Machine-learning estimates, not calculations

cubic magnesium stannide (111) with a hexagonal YCu5(11-21) overlayer
functional: estimated r2SCAN+rVV10
remark: this method failed a lab check: work of separation
work of separation: 1.7 J/m²